Estimates, from a fitted model

Columns: ML-estimated electrical resistivity [μΩ cm]; ML-estimated enthalpy of formation [eV/atom]; ML-estimated melting temperature [K]; ML-estimated Debye characteristic temperature [K]; ML-estimated thermal conductivity λ [W/mK]
rhombohedral Ce₂Fe₁₇C₃ [R3̄m, no. 166] 146 -0.11 1502 380 4.3
V₃In₇ 83 -0.01 1120 260 2.7
cubic La₀.₄₆Nd₀.₅₄Ge₆ [Pm3̄m, no. 221] 53 -0.28 996 300 15
NbCo₀.₈₇₇₅Fe₀.₂₉₂₅Te₃ 329 -0.38 1174 200 1.3
tetragonal TbPt₃As [P4mm, no. 99] 109 -0.93 1692 220 8
LaOs₄In₁₂ 129 -0.15 1392 240 6.2
Mo₀.₄Zr₀.₆ 61 -0.13 1929 260 16
DySi₂Ni₂Pb 41.2 -0.60 1516 320 20
Cr₃Pd₉S₇ 158 -0.48 1211 240 1.6
BiNdS 69 -1.56 1633 210 12
Mn₃Sb₂O 288 -0.68 1216 250 4.6
LaAlSb 83 -0.89 1734 270 11
GdSb₂ 114 -0.86 1492 210 8
Ce₅Fe₂Si₆ 181 -0.72 1574 300 2.1
MnNi2Se4 [C2/m] 221 -0.44 1035 260 4.8
Nb0.08Pt0.92 25.6 -0.16 1866 240 30
DyRu₄As₁₂ 568 -0.48 1519 350 3.1
Mn₅Si₀.₃₉P₀.₆₁B₂ 164 -0.43 1679 580 9
hexagonal Ca₅Sn₃Mn [P6₃/mcm, no. 193] 170 -0.61 1417 260 1.4
PrW₂P₂ 82 -0.76 2229 340 13
YMg₆ 22.7 -0.07 969 380 34
LuOIn 40.0 -2.21 1689 230 21
W₀.₂Mo₀.₈ 6.0 -0.03 2839 430 130
LaFe₃.₉₆Mn₀.₀₄As₁₂ 300 -0.40 1406 420 3.6
Mo₀.₉Ta₀.₁ 7.4 -0.07 2768 430 110
TmRh2B2C 55 -0.61 1976 340 20
Ag₆Ge₅ 36.7 0.08 698 230 21
Cd₃Sb 27.5 -0.04 575 140 27
LuBiPt₀.₇₅Zn₀.₂₅ 120 -0.88 1527 190 1.6
SrFeNiAs2 96 -0.65 1334 240 9
Zr₃Ga 76 -0.41 1813 320 14
GdPtPb 88 -0.91 1651 190 6.6